Surrogate-model predictions

{"formula": "C", "sg": "Fd-3m", "case": "B on C's site next to Ca on C's site", "xc": "estimated HSE", "remark": "shallow levels aren't counted", "(+1/0) defect level below the bottom of the conduction band [eV]": 3.75}